Properties predicted by machine learning for possibly hypothetical materials (not first-principles results).

1. IrPtBaO6 [P312, no. 149]: ML-r²SCAN fractional change in magnetic moment per fractional change in volume 0.18
2. La2FeYbO6 [P21/c]: ML-r2SCAN+U fractional change in magnetic moment per fractional change in volume 0.03
3. CrPSe3Te [C2/m, no. 12]: ML-r2SCAN+rVV10 fractional change in magnetic moment per fractional change in volume 0.20
4. MoRuTi3 [C2/m, no. 12]: ML-r²SCAN fractional change in magnetic moment per fractional change in volume 5.51
5. Ba2GdZn2CoO7 [Pmmm]: ML-r2SCAN+U fractional change in magnetic moment per fractional change in volume 0.10
6. Cu3RbSe2 [R-3m, no. 166]: ML-r2SCAN+rVV10 fractional change in magnetic moment per fractional change in volume 0.11
7. Ni2Mg2Ga3 [Cmmm, no. 65]: ML-r²SCAN fractional change in magnetic moment per fractional change in volume 2.65
8. Pd9CrMg2 [P4/mmm, no. 123]: ML-r²SCAN fractional change in magnetic moment per fractional change in volume 0.61
9. PtCoFe2Y8 [I-42m, no. 121]: ML-r²SCAN fractional change in magnetic moment per fractional change in volume 1.35
10. BaMgVF6 [C2/m]: ML-r2SCAN+U fractional change in magnetic moment per fractional change in volume 0.00
11. Mg2NiN2 [C2/m]: ML-r²SCAN fractional change in magnetic moment per fractional change in volume 0.42
12. CrCoNa2F7 [Imma, no. 74]: ML-r2SCAN+U fractional change in magnetic moment per fractional change in volume 0.02
13. CrZn2PtN [P4/mmm]: ML-r²SCAN fractional change in magnetic moment per fractional change in volume 0.80
14. Y2FeRh3P4 [P-4m2]: ML-r²SCAN fractional change in magnetic moment per fractional change in volume 1.81
15. In2FeGd [Cmmm, no. 65]: ML-r²SCAN fractional change in magnetic moment per fractional change in volume 0.25
16. NiK6S4 [P63mc, no. 186]: ML-r2SCAN+rVV10 fractional change in magnetic moment per fractional change in volume 0.07
17. Bi2V2DySe4O17 [I4/mmm, no. 139]: ML-r2SCAN+U (remark: 4f moments left out) fractional change in magnetic moment per fractional change in volume 0.19
18. Sc6RuSb2 [P-62m]: ML-r2SCAN+rVV10 fractional change in magnetic moment per fractional change in volume 1.58
19. Sc5Mo [C2/m]: ML-r²SCAN fractional change in magnetic moment per fractional change in volume 1.19
20. Co6YGe6 [Cmcm, no. 63]: ML-r²SCAN fractional change in magnetic moment per fractional change in volume 6.66
21. IrRhFeMo [I-4m2, no. 119]: ML-r²SCAN fractional change in magnetic moment per fractional change in volume 0.95
22. VSi4 [C2/c, no. 15]: ML-r²SCAN fractional change in magnetic moment per fractional change in volume 5.36
23. Sr5V2GeBi3 [I4/mmm]: ML-r²SCAN fractional change in magnetic moment per fractional change in volume 0.47
24. Al2TiIr [P4/mmm, no. 123]: ML-r²SCAN fractional change in magnetic moment per fractional change in volume 3.17